Calculated results with some random noise added

At the approximate HSE06 level, the F-on-C substitution next to Mg on the Si sublattice in 4H-SiC shows a pair binding energy at total charge -1 of 2.82 eV.

At the approximate HSE06 level, C occupying one O site adjacent to the W_Hf substitutional defect in monoclinic HfO2 (P21/c) (remark: C_O–W_Hf can rearrange into a lower defect) shows a +2/0 charge-state transition energy above the VBM of 2.2 eV.